CAsOF7 [P21/m, #11] by ML-HSE06 => electronic permittivity 1.89